Surrogate-model predictions

zincblende CdTe, Ge interstitial migration, +4 charge state / ML-predicted HSE06 / migration barrier: 1.3 eV
Y2O3 [Ia-3], Ge migration by the interstitial mechanism, bixbyite, charge +2 / surrogate HSE06 / migration barrier: 1.56 eV
garnet Al5Y3O12, Sn interstitial migration, neutral / ML-predicted HSE06 / migration barrier: 0.7 eV
bcc Mo, diffusion of Mo-site Y via Mo vacancies / ML-predicted r2SCAN / migration barrier: 1.64 eV
rutile TiO2, Ni interstitial migration, neutral / estimated r2SCAN / migration barrier: 0.53 eV
hcp Ru, diffusion of Ru-site Cd via Ru vacancies / ML-predicted r2SCAN / migration barrier: 2.41 eV
zincblende InP, Ni interstitial migration, neutral / ML-estimated r2SCAN / migration barrier: 0.75 eV
Ge [Fd-3m], F migration by the vacancy mechanism, diamond-cubic, on Ge's site, paired with a vacancy of Ge, charge -2 / ML-HSE06 / migration barrier: 1.3 eV
ZrO2 [P42/nmc], Al migration by the vacancy mechanism, tetragonal, on Zr's site, paired with a vacancy of Zr, charge -5 / ML-estimated r2SCAN / migration barrier: 2.87 eV
bulk 2H-MoS2, W interstitial migration, neutral / ML-r2SCAN / migration barrier: 1.47 eV
ordered crystalline ZnGaInO4, Ta interstitial migration, +1 charge state / ML-predicted r2SCAN / migration barrier: 0.94 eV
wurtzite ZnO, diffusion of O-site P via O vacancies, +1 charge state / ML-r2SCAN / migration barrier: 1.83 eV
TiC [Fm-3m], O migration by the vacancy mechanism, rock-salt, on Ti's site, paired with a vacancy of Ti / estimated r2SCAN / migration barrier: 5.22 eV
4H-SiC, diffusion of C-site Zr via C vacancies, -2 charge state / ML-estimated HSE06 / migration barrier: 4.41 eV
bcc W, diffusion of W-site Br via W vacancies / surrogate r2SCAN / migration barrier: 2.02 eV
orthorhombic YF3, Sn interstitial migration, +4 charge state / estimated r2SCAN / migration barrier: 2.08 eV